Surrogate-model predictions

{"compound": "PbI2(0001) [P63mc] [4H polytype]/RbLuSe2(10-14) [R-3m] junction", "method": "surrogate r²SCAN+rVV10", "work per unit area to separate the interface into two free surfaces [J/m²]": 0.23}
{"compound": "P63/mmc Mo2GaC(0001) on Pnnm Zr2Se(010)", "method": "surrogate r²SCAN+rVV10", "work per unit area to separate the interface into two free surfaces [J/m²]": 3.68}
{"compound": "Cmcm TaB(111) on Pm-3m ScRh3(100)", "method": "surrogate r²SCAN+rVV10", "work per unit area to separate the interface into two free surfaces [J/m²]": 5.58}
{"compound": "Fd-3m Bi2Ir2O7(111) on P6/mmm ThNi2(0001)", "method": "surrogate r²SCAN+rVV10", "work per unit area to separate the interface into two free surfaces [J/m²]": 4.7}
{"compound": "Nb5N6(10-10) [P63/mcm]/BaS(100) [Fm-3m] junction", "method": "surrogate r²SCAN+rVV10", "remark": "this method failed a lab check: work of separation", "work per unit area to separate the interface into two free surfaces [J/m²]": 1.62}
{"compound": "P-31c Ti3O(10-11) on Fm-3m Au(111)", "method": "surrogate r²SCAN+rVV10", "work per unit area to separate the interface into two free surfaces [J/m²]": 4.05}
{"compound": "Sc2C(0001) [P-3m1]/InAs(110) [F-43m] junction", "method": "surrogate r²SCAN+rVV10", "remark": "this method failed a lab check: work of separation", "work per unit area to separate the interface into two free surfaces [J/m²]": 2.2}
{"compound": "Th(111) [Fm-3m]/SrNbO3(010) [Pnma] junction", "method": "surrogate r²SCAN+rVV10", "work per unit area to separate the interface into two free surfaces [J/m²]": 1.99}